Surrogate-model predictions

- P63/mmc GaS(0001)/I-42m Cu2CdSiTe4(001) junction: ML-r²SCAN+rVV10 work of separation (WoS) 0.3 J/m^2
- Fd-3m YNi2(100)/Pnma ZrPtGe(100) junction: ML-r²SCAN+rVV10 work of separation (WoS) 3.4 J/m^2
- P-3m1 Ta2C(10-10)/R32 Ni3Se2(10-11) junction: ML-r²SCAN+rVV10 work of separation (WoS) 3.5 J/m^2
- Fm-3m Co2FeAl(110)/Pa-3 MgTe2(110) junction: ML-r²SCAN+rVV10 (remark: this method failed a lab check: work of separation) work of separation (WoS) 2 J/m^2
- P63/mmc Tb(10-11)/I4/mcm Zr2Si(101) junction: ML-r²SCAN+rVV10 work of separation (WoS) 2.6 J/m^2
- Fm-3m TiN(100)/I-43m Ca4Al6O13(100) junction: ML-r²SCAN+rVV10 (remark: this method failed a lab check: work of separation) work of separation (WoS) 0.8 J/m^2
- P4/mmm FePt(001)/P63mc GaN(11-20) junction: ML-r²SCAN+rVV10 (remark: this method failed a lab check: work of separation) work of separation (WoS) 2.9 J/m^2
- Fm-3m NdSe(100)/P4/nmm ZrS(001) junction: ML-r²SCAN+rVV10 work of separation (WoS) 0.9 J/m^2
- Fm-3m Au(100)/P63/mmc Na3As(10-10) junction: ML-r²SCAN+rVV10 (remark: this method failed a lab check: work of separation) work of separation (WoS) 1.2 J/m^2
- P63/mmc Sr(10-10)/Pmc21 AlInN2(010) [wurtzite (10-10)] junction: ML-r²SCAN+rVV10 (remark: this method failed a lab check: work of separation) work of separation (WoS) 2.2 J/m^2
- Pm-3m Ti3AlC(111)/P6/mmm AlB2(0001) junction: ML-r²SCAN+rVV10 work of separation (WoS) 6 J/m^2
- Pm-3m BaNbO3(111)/P63/mmc WS2(0001) junction: ML-r²SCAN+rVV10 (remark: this method failed a lab check: work of separation) work of separation (WoS) 1.4 J/m^2
- P63/mcm Zr5Al3C(0001)/R-3m RbSmSe2(0001) junction: ML-r²SCAN+rVV10 (remark: this method failed a lab check: work of separation) work of separation (WoS) 0.6 J/m^2
- P212121 BaSiO3(001)/Fm-3m BaS(100) junction: ML-r²SCAN+rVV10 work of separation (WoS) 0.8 J/m^2
- Fm-3m NaCl(100) on I4mm BaSrTi2O6(110) [perovskite (100)]: ML-r²SCAN+rVV10 work of separation (WoS) 1.1 J/m^2
- Pm-3m ZrRu(110)/P-6m2 ZrTe(10-10) junction: ML-r²SCAN+rVV10 work of separation (WoS) 1.8 J/m^2
- F-43m TmNiSb(110)/P42/nmc Zn3P2(100) junction: ML-r²SCAN+rVV10 work of separation (WoS) 1.7 J/m^2